Predictions of a model fitted to DFT (not simulated directly)

hexagonal Ba1 Ca1 Ga2 Zn2 [P6_3/mmc]; ML-r2SCAN; C13 20 GPa